## Li$_2$(UO$_2$)$_3$(Sb$_2$O$_7$)$_2$ in P-1, triclinic
ML-HSE06 results
predicted least direct gap: 3.79 eV

## ordered Hf$_{0.2}$Zr$_{0.8}$O$_2$ in P3m1, trigonal
ML-r2SCAN results
predicted least direct gap: 4.25 eV

## Rb2SeOF4 in Cmcm
ML-r2SCAN results
predicted least direct gap: 5.73 eV

## C22H32MnN12O10 in P-1
ML-r2SCAN+rVV10 results
predicted least direct gap: 1.66 eV

## Lu$_8$MgZnSe$_6$O$_{10}$ in Amm2, orthorhombic
ML-r2SCAN results
predicted least direct gap: 1.32 eV

## Co$_4$MnO$_5$ in Cm, monoclinic
ML-HSE06 results
predicted least direct gap: 2.50 eV

## MnSnSiO$_6$ in Pmma, orthorhombic
ML-r2SCAN+rVV10 results
predicted least direct gap: 1.35 eV

## ZnF4 in P-1
ML-HSE06 results
predicted least direct gap: 4.01 eV

## K4SiO3(NH2)2 in P21/c
ML-HSE06 results
predicted least direct gap: 4.46 eV

## Y$_2$MnPdO$_6$ in P2$_1$/c, monoclinic
ML-r2SCAN+U results
predicted least direct gap: 0.89 eV

## Pm$_2$GeO$_5$ in P2$_1$/c, monoclinic
ML-HSE06 results
remark: 4f levels left out
predicted least direct gap: 5.68 eV

## YInO$_2$(O$_2$) in P2/m, monoclinic
ML-r2SCAN results
predicted least direct gap: 2.92 eV

## Rb$_3$Sn$_2$MgF$_9$ in P-3m1, trigonal
ML-r2SCAN results
predicted least direct gap: 3.87 eV

## Si$_{11}$H$_{11}$FN$_2$OS in P-1, triclinic
ML-HSE06 results
predicted least direct gap: 3.14 eV

## K$_2$RuS$_3$(SH)$_2$ in P2$_1$2$_1$2$_1$, orthorhombic
ML-r2SCAN results
predicted least direct gap: 1.70 eV

## Ba$_2$MnCd$_2$As$_2$O$_2$ in I4/mmm, tetragonal
ML-HSE06 results
predicted least direct gap: 1.22 eV

## AlZnAuO$_2$F$_4$ in P-1, triclinic
ML-r2SCAN+rVV10 results
predicted least direct gap: 1.82 eV

## KDyCdTe3 in Cmcm
ML-HSE06 results
remark: 4f levels left out
predicted least direct gap: 2.17 eV

## AgBiNiS$_3$ in P2$_1$2$_1$2$_1$, orthorhombic
ML-r2SCAN results
predicted least direct gap: 0.72 eV

## calcium metastannate in Cmcm, orthorhombic
ML-HSE06 results
predicted least direct gap: 4.32 eV

## LiGa(NH2)4 in P21
ML-r2SCAN+rVV10 results
predicted least direct gap: 3.69 eV

## LiGa3Co3AsS12 in P2/m
ML-r2SCAN+rVV10 results
predicted least direct gap: 0.46 eV

## NiS$_2$O$_6$F$_2$ in P-3, trigonal
ML-r2SCAN+U results
predicted least direct gap: 4.83 eV

## YCuSnOSe$_2$ in Cmcm, orthorhombic
ML-HSE06 results
predicted least direct gap: 1.92 eV

## Ni$_2$Fe$_7$O$_{12}$ in Cm, monoclinic
ML-r2SCAN+U results
predicted least direct gap: 0.95 eV

## RbNaCoMnS3 in P-1
ML-r2SCAN results
predicted least direct gap: 1.03 eV

## Y$_4$BiLuO$_8$ in Cmmm, orthorhombic
ML-HSE06 results
predicted least direct gap: 1.29 eV

## EuCu2(SeO4)4 in C2/m
ML-HSE06 results
predicted least direct gap: 2.20 eV

## CsNpO$_4$ in Pbcm, orthorhombic
ML-r2SCAN results
predicted least direct gap: 1.24 eV

## Ca$_2$OTe in I-42d, tetragonal
ML-LAK results
predicted least direct gap: 3.07 eV

## NiGaF$_5$ in C2, monoclinic
ML-r2SCAN+U results
predicted least direct gap: 4.90 eV

## Na$_3$InBr$_4$ in I4/mmm, tetragonal
ML-r2SCAN+rVV10 results
predicted least direct gap: 2.20 eV